Task: estimate the ML-r²SCAN with HSE06 band edges result for an aluminum-on-gallium substitution (AlGa) in Ga<sub>3</sub>O<sub>3</sub>(PO<sub>4</sub>) in #160 (remark: further charges may be stable).
Answer: (0/+1) charge transition level above the VBM 1.1 eV